Rough figures, taken from calculations and perturbed at random

Formula & Symmetry & Case & Method & Remark & Result \\
\hline
α-Al2O3 & - & interstitial O as a nearest neighbour of La occupying one Al site & approximate HSE06 & - & binding energy of the pair in charge state -2 0.63 eV \\
Hf0.5Zr0.5O2 in hafnia's polar orthorhombic form, with Hf and Zr in alternate (001) planes & - & Sc on the Hf sublattice as a nearest neighbour of La at a site normally held by Hf & approximate HSE06 & - & Fermi-level-dependent binding energy at mid-gap 0.3 eV \\
monoclinic ZrO2 & - & nearest-neighbour configuration of Sc on the Zr sublattice and Al on the Zr sublattice & approximate HSE06 & - & charge-conserving binding energy for Al_Zr(-1) + Sc_Zr(-1) → Al_Zr–Sc_Zr(-2) -0.32 eV \\
monoclinic HfO2 & - & W replacing a Hf atom beside a Si atom occupying a Hf site & approximate HSE06 & - & neutral-state association energy 0.27 eV \\
wurtzite ZnO & - & In on Zn's site next to Mg on Zn's site & approximate HSE06 & - & binding energy of the +1 complex 0.14 eV \\
4H-SiC & - & As_Si-B_Si complex & approximate HSE06 & - & charge-neutral pair binding energy 3.44 eV \\
rhombohedral LaAlO3 & - & Ca on the La site paired with an O vacancy & approximate HSE06 & - & binding energy in the neutral charge state 3.54 eV \\
zinc-blende GaP & F-43m & first-neighbour pair formed by S occupying one P site and Zn occupying one Ga site & approximate HSE06 & - & complex binding energy, S_P(+1) + Zn_Ga(-1) → S_P–Zn_Ga(0) 0.51 eV \\
bixbyite In2O3 & - & Sn substituting for In next to a vacant O site & approximate HSE06 & - & binding energy (attraction positive) for Sn_In(+1) + v_O(+2) → Sn_In–v_O(+3) -0.97 eV \\
wurtzite GaN & P63mc & As on N's site next to interstitial Li & approximate HSE06 & - & energy lowering upon pairing, As_N(+1) + Li_i(+1) → As_N–Li_i(+2) -0.12 eV \\
beta-Ga2O3 & - & nearest-neighbour configuration of Be substituting for Ga and a vacancy left by a missing Ga atom & approximate HSE06 & Be_Ga–v_Ga can rearrange into a lower defect; v_Ga can rearrange into a lower defect & charge-conserving binding energy for Be_Ga(-1) + v_Ga(-1) → Be_Ga–v_Ga(-2) -0.6 eV \\
litharge-type SnO & - & interstitial H atom directly beside K substituting for Sn & approximate HSE06 & - & binding energy associated with K_Sn(-1) + H_i(+1) → K_Sn–H_i(0) 0.65 eV \\
germanium & - & V_Ge-H_i complex & approximate HSE06 & - & binding energy associated with v_Ge(-2) + H_i(+1) → v_Ge–H_i(-1) 1.7 eV \\
c-Si & - & one O atom in an interstitial position next to substitutional Se on the Si site & approximate HSE06 & - & binding energy of the +2 complex 0.28 eV \\
hexagonal La2O3 & - & nearest-neighbor pair of a N_O substitution and substitutional Hf on the La sublattice & approximate HSE06 & - & binding energy (positive if they attract) (Fermi level at the conduction band's bottom) 0.26 eV \\
h-BN & P63/mmc & Mg on B's site next to Mg on B's site & approximate HSE06 & Mg_B–Mg_B can rearrange into a lower defect & binding energy (positive if they attract) (between neutral defects) 3.13 eV \\